Rough figures, taken from calculations and perturbed at random

Compound, Space group, Case, Theory, Remark, Result
4H-SiC, P63mc, F_C-F_i complex, approximate HSE06, -, fixed-charge binding energy for F_C(+1) + F_i(-1) → F_C–F_i(0) 1.7 eV
silicon, -, Au_Si-N_Si complex, approximate HSE06, at or just beyond a band edge in HSE06, energy of the -1/-2 transition above the valence band top 1.43 eV
alpha-GaN, -, C on N's site next to Cd on Ga's site, approximate HSE06, -, CBM-referenced depth of ε(+2/-1) 1.74 eV
monoclinic HfO2, -, Cu interstitial as a nearest neighbour of Sn on the Hf sublattice, approximate HSE06, some electrons of Sn_Hf–Cu_i(-3) may be the host's own; the host may rearrange around Sn_Hf–Cu_i(-3), binding energy (attraction positive) for Sn_Hf(-2) + Cu_i(-1) → Sn_Hf–Cu_i(-3) -0.06 eV